{"compound": "Au5Sn/InAs(100)", "method": "ML-r2SCAN with HSE06 band edges", "remark": "this method failed a lab check", "barrier height ΦBn [eV]": -0.31}
{"compound": "PdSn/6H-SiC(000-1)", "method": "ML-r2SCAN with HSE06 band edges", "remark": "this method failed a lab check", "barrier height ΦBn [eV]": 1.21}
{"compound": "NbH2/AlGaN2(10-10)", "method": "ML-r2SCAN with HSE06 band edges", "remark": "this method failed a lab check", "barrier height ΦBn [eV]": 1.69}
{"compound": "NbIr on AlN(000-1)", "method": "ML-r2SCAN with HSE06 band edges", "remark": "this method failed a lab check", "barrier height ΦBn [eV]": 2.22}